According to ML-r2SCAN, monoclinic rubidium lithium fluoride (RbLi₂F₇) (C2/c, #15) has a cohesive energy of 2.86 eV atom⁻¹.
At the ML-r2SCAN level, monoclinic Cs₂PO₃ (C2/m, #12) shows a cohesive energy of 4.49 eV atom⁻¹.
According to ML-r2SCAN, Sr7Au2 (P-3m1) has a cohesive energy of 2.48 eV atom⁻¹.
At the ML-r2SCAN level, hexagonal MoGe₃P₅ (P6₃/mmc, #194) shows a cohesive energy of 3.92 eV atom⁻¹.
According to ML-r²SCAN+rVV10, triclinic C₁₂H₂₀AuF₆N₄Sb (P1̄, #2) has a cohesive energy of 4.36 eV atom⁻¹.
According to ML-r²SCAN+rVV10, La4PbNS2 (Cmcm) has a cohesive energy of 5.66 eV atom⁻¹.
According to ML-r2SCAN, In5Mn2Sn4 (P2/m) has a cohesive energy of 2.79 eV atom⁻¹.
At the ML-r2SCAN level, tetragonal Ca₂Ni₃AuGa₄ intermetallic (P4̄m2, #115) shows a cohesive energy of 3.75 eV atom⁻¹.
According to ML-r2SCAN, tetragonal rubidium strontium titanium oxide (Rb₂SrTiO₄) (P4₂/mmc, #131) has a cohesive energy of 5.08 eV atom⁻¹.
At the ML-r²SCAN+rVV10 level, LuGaSe2 (R-3m) shows a cohesive energy of 4.60 eV atom⁻¹.
According to ML-r2SCAN, cubic thallium oxide (Tl₃O₄) (Fd3̄m, #227) has a cohesive energy of 3.15 eV atom⁻¹.
According to ML-r2SCAN, TeO3 (C2/c) has a cohesive energy of 3.50 eV atom⁻¹.
At the ML-r²SCAN+rVV10 level, rhombohedral Sr₂CaPt₄ intermetallic (R3̄m, #166) shows a cohesive energy of 5.16 eV atom⁻¹.
At the ML-r2SCAN level, LaWN3 (C2/c) shows a cohesive energy of 6.43 eV atom⁻¹.
According to ML-r²SCAN+rVV10, Na8Sb2Te (Immm) has a cohesive energy of 2.21 eV atom⁻¹.
At the ML-r2SCAN level, GeCu3Al2 (P4/mmm) shows a cohesive energy of 3.85 eV atom⁻¹.
According to ML-r2SCAN, tetragonal molybdenum tantalum oxide (Mo₃TaO₄) (I4̄2m, #121) has a cohesive energy of 6.21 eV atom⁻¹.
At the ML-r2SCAN level, tetragonal Mg₃S₁₂Zn (P4/mmm, #123) shows a cohesive energy of 3.25 eV atom⁻¹.
At the ML-r2SCAN level, monoclinic Ba₂PbTeO₆ (C2/m, #12) shows a cohesive energy of 4.71 eV atom⁻¹.
According to ML-r2SCAN, orthorhombic titanium chromium nitride (TiCrN₄) (Immm, #71) has a cohesive energy of 5.11 eV atom⁻¹.
According to ML-r2SCAN, monoclinic potassium copper cobalt oxide (K₂Cu₂CoO₄) (C2, #5) has a cohesive energy of 3.97 eV atom⁻¹.
At the ML-r2SCAN level, cubic nickel vanadium sulfide (NiV₂S₄) (F4̄3m, #216) shows a cohesive energy of 4.69 eV atom⁻¹.
At the ML-r2SCAN level, tetragonal copper cobalt calcium oxide (Cu₃CoCa₂O₆) (I4₁22, #98) shows a cohesive energy of 4.70 eV atom⁻¹.
According to ML-r²SCAN+rVV10, CrSe2 (P-3m1) has a cohesive energy of 3.73 eV atom⁻¹.
At the ML-r2SCAN level, Sc5IrAl4 (P4/mmm) shows a cohesive energy of 4.74 eV atom⁻¹.
At the ML-r²SCAN+rVV10 level, orthorhombic mercury indium telluride (HgIn₂Te₄) (P2₁2₁2₁, #19) shows a cohesive energy of 2.64 eV atom⁻¹.
At the ML-r2SCAN level, Ir4InSn (P4/mmm) shows a cohesive energy of 5.64 eV atom⁻¹.
According to ML-r2SCAN, orthorhombic SrNiAl₃ intermetallic (Pnma, #62) has a cohesive energy of 3.85 eV atom⁻¹.
According to ML-r2SCAN, orthorhombic yttrium copper germanide (Y₃CuGe₃) (Imm2, #44) has a cohesive energy of 4.79 eV atom⁻¹.
According to ML-r2SCAN, Pd2Pt3Rh (Fddd) has a cohesive energy of 5.15 eV atom⁻¹.
According to ML-r2SCAN, tetragonal Nb₂CuMg intermetallic (P4/mmm, #123) has a cohesive energy of 4.56 eV atom⁻¹.
At the ML-r²SCAN+rVV10 level, hexagonal Ge₅OSe₄ (P6₃/mmc, #194) shows a cohesive energy of 3.64 eV atom⁻¹.